ML-r2SCAN meta-GGA gives WSc2B3 (space group Cmcm) a ΔE_f of -0.64 eV/atom.

ML-r2SCAN+rVV10 gives Mo(110) in contact with SiC(10−10) (4H type) (remark: this method failed a lab check) an ideal work of separation of 4.08 J/m².

ML-r2SCAN meta-GGA gives SrNaP3O9 (space group P-1) a static relative permittivity of 6.13.

ML-r2SCAN meta-GGA predicts that LiInS2 (space group I-42d) has a shear modulus of 17.7 GPa.

ML-r2SCAN+rVV10 with HSE06 band edges predicts that cubic GaN(100) deposited on orthorhombic Rh2O3(100) has a VBO (GaN − Rh2O3) of -0.11 eV.

ML-r2SCAN meta-GGA gives K6V2GeMoO13 (space group P21/c) a static relative permittivity of 8.1.

ML-r2SCAN meta-GGA gives Ga7CdRu2 (space group P-4m2) a ΔE_f of -0.21 eV/atom.

ML-r2SCAN+rVV10 with HSE06 band edges predicts that CoAl(110) in contact with C(111) (diamond type) has an n-type Schottky barrier of 4.00 eV.

ML-HSE06 hybrid DFT predicts that MgK2SiS4 (space group C2) has an estimated E_gap of 4.38 eV.

ML-r2SCAN with HSE06 band edges predicts that a LaPd3/SiGe(110) Schottky contact (remark: this method failed a lab check) has an n-type Schottky barrier of 0.75 eV.

ML-r2SCAN meta-GGA gives GdGaOS2 (space group C2/m) a hole mass of 1.17 m_0.

ML-r2SCAN meta-GGA gives a Bi2Pd2Sr3(130) slab (space group Immm) a surface energy of 0.57 J/m².

ML-r2SCAN+rVV10 gives amorphous Co59La18Mg15Nb8 oxide (remark: a learned potential made the glass) a ΔE_f of -2.44 eV/atom.

ML-revTPSS predicts that Ag8ZnAl2 (space group Fm-3m) has an estimated E_gap of 0.00 eV.

ML-r2SCAN+rVV10 predicts that GaIn2AsSe3 (space group Pmn21) (temperature: 300) has an isotope-pure κ_ph at room temperature, averaged over directions (BTE, r2SCAN) of 3.5 W/m-K.

ML-r2SCAN with HSE06's shift predicts that non-crystalline Si0.64Ta0.15Ba0.13La0.08O1.905 (remark: a learned potential made the glass; this method failed a lab check) has an estimated optical gap E_opt from Tauc extrapolation of 5.57 eV.